According to ML-r²SCAN+rVV10 with HSE06 band edges, substitutional carbon on the phosphorus site in Ge8Te3P8S (P-1, no. 2) (in the growth limit that most favours this defect) (remark: further charges may be stable) has a formation energy at the VBM for charge state +1 of 2.9 eV.
At the ML-r²SCAN with HSE06 band edges level, substitutional bismuth on the selenium site in Ag2ZnGeSe4 (I-4, no. 82) (in the growth limit that most favours this defect) (remark: further charges may be stable) shows a formation energy at the VBM for charge state +1 of 1.5 eV.
According to ML-r²SCAN+rVV10 with HSE06 band edges, substitutional carbon on the phosphorus site in Ca6Sb2AsP (P21/c, no. 14) (in the growth limit that most favours this defect) (remark: further charges may be stable) has a formation energy at the VBM for charge state +1 of 2.5 eV.
At the ML-r²SCAN with HSE06 band edges level, substitutional fluorine on the selenium site in Tl2Ag2Mo4SeS13 (P1, no. 1) (in the growth limit that most favours this defect) (remark: further charges may be stable) shows a formation energy at the VBM for charge state +1 of 0.1 eV.
At the ML-r²SCAN with HSE06 band edges level, substitutional fluorine on the oxygen site in Mg4Ti3O10 (Fmm2, no. 42) (in the growth limit that most favours this defect) (remark: further charges may be stable) shows a formation energy at the VBM for charge state +1 of -3.7 eV.
According to ML-r²SCAN with HSE06 band edges, substitutional fluorine on the sulfur site in Mg2SiS4 (Pnma, no. 62) (in the growth limit that most favours this defect) (remark: further charges may be stable) has a formation energy at the VBM for charge state +1 of -0.7 eV.
At the ML-r²SCAN+rVV10 with HSE06 band edges level, antisite phosphorus on the magnesium sublattice in Mg2AsP (R3m, no. 160) (in the growth limit that most favours this defect) (remark: further charges may be stable) shows a formation energy at the VBM for charge state +1 of 1.5 eV.
At the ML-r²SCAN with HSE06 band edges level, substitutional carbon on the nitrogen site in aluminium nitride (AlN) (P63mc, no. 186) (in the growth limit that most favours this defect) (remark: further charges may be stable) shows a formation energy at the VBM for charge state +1 of 1.3 eV.
According to ML-r²SCAN with HSE06 band edges, substitutional magnesium on the cadmium site in CdSiAsP (Cc, no. 9) (in the growth limit that most favours this defect) (remark: further charges may be stable) has a formation energy at the VBM for charge state +1 of 0.6 eV.
According to ML-r²SCAN with HSE06 band edges, the hydrogen interstitial in marcasite-type osmium ditelluride (in the growth limit that most favours this defect) (remark: further charges may be stable) has a formation energy at the VBM for charge state +1 of 1.0 eV.
At the ML-r²SCAN+rVV10 with HSE06 band edges level, the selenium self-interstitial in wurtzite manganese(II) selenide (in the growth limit that most favours this defect) (remark: further charges may be stable) shows a formation energy at the VBM for charge state +1 of 1.1 eV.
At the ML-r²SCAN with HSE06 band edges level, a nitrogen vacancy in C8H16N6S2 (C2/c, no. 15) (in the growth limit that most favours this defect) (remark: further charges may be stable) shows a formation energy at the VBM for charge state +1 of 0.9 eV.
According to ML-r²SCAN with HSE06 band edges, substitutional phosphorus on the silicon site in BeZnSi2As4 (I-4, no. 82) (in the growth limit that most favours this defect) (remark: further charges may be stable) has a formation energy at the VBM for charge state +1 of 0.2 eV.
At the ML-r²SCAN with HSE06 band edges level, substitutional lanthanum on the strontium site in Sr7Sn(AlO3)6 (R-3, no. 148) (in the growth limit that most favours this defect) (remark: further charges may be stable) shows a formation energy at the VBM for charge state +1 of -3.1 eV.
According to ML-r²SCAN with HSE06 band edges, substitutional lithium on the zinc site in Ag2ZnSiS4 (Pc, no. 7) (in the growth limit that most favours this defect) (remark: further charges may be stable) has a formation energy at the VBM for charge state +1 of 1.1 eV.
At the ML-r²SCAN with HSE06 band edges level, substitutional praseodymium on the scandium site in scandium sesquisulfide (Sc2S3) (C2/m, no. 12) (in the growth limit that most favours this defect) (remark: further charges may be stable) shows a formation energy at the VBM for charge state +1 of 1.2 eV.
According to ML-r²SCAN with HSE06 band edges, the barium self-interstitial in barium molybdate(VI) (BaMoO4) (C2/m, no. 12) (in the growth limit that most favours this defect) (remark: further charges may be stable) has a formation energy at the VBM for charge state +1 of -1.0 eV.
At the ML-r²SCAN with HSE06 band edges level, Sn on K's site in K2BeSnS4 (I-4) (in the growth that favours it most) (remark: further charges may be stable) shows a formation energy at the VBM for charge state +1 of -0.5 eV.
According to ML-r²SCAN with HSE06 band edges, Tm on Hg's site in Hg3BeS4 (P31) (in the growth that favours it most) (remark: further charges may be stable) has a formation energy at the VBM for charge state +1 of -0.2 eV.
According to ML-r²SCAN+rVV10 with HSE06 band edges, Al on Fr's site in FrNa2P (Pmmn) (in the growth that favours it most) (remark: further charges may be stable) has a formation energy at the VBM for charge state +1 of 1.4 eV.
At the ML-r²SCAN with HSE06 band edges level, substitutional chlorine on the oxygen site in Rb6Si2O7 (P21/c, no. 14) (in the growth limit that most favours this defect) (remark: further charges may be stable) shows a formation energy at the VBM for charge state +1 of -1.0 eV.
At the ML-r²SCAN with HSE06 band edges level, substitutional fluorine on the sulfur site in In3SbS7 (P-1, no. 2) (in the growth limit that most favours this defect) (remark: further charges may be stable) shows a formation energy at the VBM for charge state +1 of -0.9 eV.
At the ML-r²SCAN+rVV10 with HSE06 band edges level, substitutional scandium on the silver site in AgGa3P2Se2 (P-4m2, no. 115) (in the growth limit that most favours this defect) (remark: further charges may be stable) shows a formation energy at the VBM for charge state +1 of 1.6 eV.
According to ML-r²SCAN with HSE06 band edges, Ti vacancy in Mg4Sn3TiO12 (P-1) (in the growth that favours it most) (remark: further charges may be stable) has a formation energy at the VBM for charge state +1 of 5.8 eV.